Surrogate-model predictions

* hexagonal MnAs (10-11)/hexagonal LaCu2 (10-11) junction: surrogate r2SCAN+rVV10 interfacial work of separation 2.3 J/m²
* cubic CsPbCl3 (110)/cubic NaCl (110) junction: surrogate r2SCAN+rVV10 interfacial work of separation 0.3 J/m²
* orthorhombic PtGe (001)/L12 VRh3 (100) junction: surrogate r2SCAN+rVV10 interfacial work of separation 3.85 J/m²
* 3C-Ag (110)/trigonal Ni2In3 (10-10) junction: surrogate r2SCAN+rVV10 interfacial work of separation 2.02 J/m²